- CaZnSe2 in R3m, (11-20) surface: ML-r2SCAN meta-GGA ionisation energy 5.13 eV
- tetragonal AlCd2LiTe4 in No. 121: ML-r2SCAN+rVV10 electron band mass 0.178 m₀
- tetragonal MgP in No. 136, Ga on the P site: ML-r2SCAN with HSE06 band edges (remark: further charges may be stable) transition level ε(0/-1) measured from the VBM 1.27 eV
- Ca3Au2Ni7 in R-3m, Ni and Au on each other's sites, charge: 0: ML-r2SCAN meta-GGA energy cost of swapping two nearby atoms 0.20 eV
- tetragonal ZnTi2 (103) in No. 139: ML-r2SCAN meta-GGA surface formation energy 1.96 J/m2
- single-layer ZrS3 contacted by Pt3Sn(111): ML-r2SCAN+rVV10 with HSE06 band edges (remark: this method failed a lab check) Schottky barrier height for electrons 0.22 eV
- single-layer arsenene contacted by Ni(100): ML-r2SCAN+rVV10 with HSE06 band edges (remark: this method failed a lab check) Schottky barrier height for electrons 0.92 eV
- 2L-Nb2GeTe4: ML-r2SCAN+rVV10 (remark: this method failed a lab check) work of separation W_sep 0.328 J/m2
- orthorhombic GaZn5Ir6 in No. 71: ML-GGA-PBEsol E_form -0.22 eV/atom
- Pd2Ga on F-terminated diamond(110): ML-r2SCAN with HSE06 band edges (remark: this method failed a lab check) Schottky barrier height for electrons 0.75 eV
- tetragonal GeS2 in No. 142, Al on the Ge site: ML-HSE06 hybrid DFT (remark: further charges may be stable) transition level ε(+1/0) measured from the VBM 0.21 eV
- tetragonal In2Pd2Nb in No. 139: ML-r2SCAN meta-GGA unscreened plasma frequency 5.09 eV
- orthorhombic Al5Sc2N7 in No. 31, N-on-Al antisite defect, Δμ at the growth limit of lowest defect ΔH_f: ML-r2SCAN+rVV10 with HSE06 band edges (remark: further charges may be stable) formation energy (E_F = E_g/2) 7.36 eV
- AuCu on GaP(001): ML-r2SCAN with HSE06 band edges (remark: this method failed a lab check) Schottky barrier height for electrons 1.36 eV
- monoclinic CaP2Se6 in No. 12, Ca vacancy migration, ion charge: 2, path: the easiest: ML-r2SCAN on a learned potential's paths diffusion barrier 0.87 eV
- orthorhombic Al3Nb15SbAs3 in No. 47: ML-r2SCAN meta-GGA B_0 175 GPa
- single-layer WSi2N4 contacted by Td-WTe2: ML-r2SCAN+rVV10 with HSE06 band edges (remark: this method failed a lab check) Schottky barrier height for electrons 1.58 eV
- orthorhombic Zn6HfMg2 in No. 71: ML-r2SCAN meta-GGA predicted band-gap energy 0.00 eV
- amorphous Mg51S49: ML-r2SCAN with HSE06's shift (remark: a learned potential made the glass; this method failed a lab check) predicted optical band gap E_g from the Tauc plot 3.54 eV
- orthorhombic ZrSi2(010)/cubic BP(110) interface: ML-r2SCAN+rVV10 with HSE06 band edges (remark: this method failed a lab check) Schottky barrier height for electrons 1.37 eV
- orthorhombic LaCa3N3 in No. 63: ML-r2SCAN, quasi-harmonic to first order r²SCAN orientation-averaged coefficient of linear thermal expansion at 300 K 12.0 ppm/°C
- In0.9375Ga0.0625P/In0.6875Ga0.3125As0.5P0.5, (110) orientation, at the in-plane lattice constant of InP: ML-HSE06 with spin–orbit coupling (remark: this method failed a lab check) valence band offset E_v(In0.9375Ga0.0625P) − E_v(In0.6875Ga0.3125As0.5P0.5) -0.25 eV
- orthorhombic Ru14FeAl7Ti9 in No. 43: ML-r2SCAN meta-GGA B_0 217 GPa
- monoclinic KNH2 in No. 15: ML-r2SCAN meta-GGA electron band mass 0.49 m₀